Properties predicted by machine learning for real and hypothetical materials.

With ML-DFT (r2SCAN), we obtain for AcAs2Mg2O2Y (#14) a mh* of 0.58 m0.

Calculations on GeSe24Si3Sn8 (#72) with ML-r²SCAN+rVV10 yield a mh* of 2.31 m0.

Calculations on In3RbS2Se3TeTl2 (#4) with ML-r²SCAN+rVV10 yield a mh* of 0.93 m0.

Calculations on AlOsPtWO8 (P42nm) with ML-DFT (r2SCAN) yield a mh* of 2.82 m0.

Calculations on C6H6N10O10 (#14) with ML-r²SCAN+rVV10 yield a mh* of 11.3 m0.

With ML-r²SCAN+rVV10, we obtain for C30H18Se4 (#2) a mh* of 3.19 m0.

With ML-DFT (r2SCAN), we obtain for LiBi(SO4)2·H2O (#14) a mh* of 5.0 m0.

Calculations on Ca3Al2Zn6In2P10 (R-3m) with ML-DFT (r2SCAN) yield a mh* of 0.51 m0.

With ML-r²SCAN+U, we obtain for IrMoNiO10RuSr3 (#1) a mh* of 4.1 m0.

Calculations on BaO8Sr2V2 (#148) with ML-DFT (r2SCAN) yield a mh* of 5.0 m0.

With ML-r²SCAN+rVV10, we obtain for Pb(IO3)2 (Pbcn) a mh* of 2.14 m0.

Calculations on Y6Mg4Nb3Sb3O28 (R-3m) with ML-DFT (r2SCAN) yield a mh* of 2.94 m0.

With ML-r²SCAN+rVV10, we obtain for O5SSr4 (#14) a mh* of 3.04 m0.

Calculations on CoKMn2O6 (#162) with ML-r²SCAN+U yield a mh* of 5.2 m0.

Calculations on BiNaO3Pb (#11) with ML-r²SCAN+rVV10 yield a mh* of 2.13 m0.

With ML-DFT (r2SCAN), we obtain for BiCu2GdO2Se2 (#99) a mh* of 1.63 m0.

Calculations on MnVF5·2H2O (Imma) with ML-r²SCAN+U yield a mh* of 11.4 m0.

Calculations on F24HgK3Na3SbTi3 (#1) with ML-DFT (r2SCAN) yield a mh* of 42 m0.

Calculations on AsFe2O12SbSr4 (#2) with ML-r²SCAN+U yield a mh* of 1.58 m0.

With ML-r²SCAN+rVV10, we obtain for CsO8ScSe2 (#147) a mh* of 7.1 m0.

With ML-DFT (r2SCAN), we obtain for ClNaO2 (#44) a mh* of 3.01 m0.

Calculations on LiNa2O4W (#10) with ML-DFT (r2SCAN) yield a mh* of 5.1 m0.

With ML-r²SCAN+rVV10, we obtain for Hf2O6Pb (#136) a mh* of 1.77 m0.

With ML-r²SCAN+U, we obtain for Cu2Mo3O8 (P63mc) a mh* of 7.4 m0.